Approximate values from a learned model.

| formula | symmetry | theory | effective mass of electrons [m_0] |
|---|---|---|---|
| Cs$_{2}$LiIrC$_{6}$N$_{6}$ | Fm-3m, #225 | ML-r2SCAN | 3.5 |
| NbAsO$_{4}$ | Pna2$_{1}$, #33 | ML-r2SCAN | 2.64 |
| Co$_{8}$Sr$_{6}$Na$_{2}$O$_{19}$ | Pbam, #55 | ML-HSE06 with spin-orbit coupling where it matters, over all directions | 1.95 |
| KAuC2 | P4/mmm | ML-r2SCAN | 0.37 |